Zn4Cu2NiO6 (space group Pm) by ML-r2SCAN -> maximum TSM electromechanical coupling k² 3.6 %
LaScGeTe4 (space group Imm2) by ML-r²SCAN+rVV10 and r²SCAN -> maximum TSM electromechanical coupling k² 8.7 %
YBiV2O8 (space group I-4m2) by ML-r2SCAN -> maximum TSM electromechanical coupling k² 0.9 %
Mg4Bi2TeAs2O15 (space group R3c) by ML-r2SCAN -> maximum TSM electromechanical coupling k² 3.1 %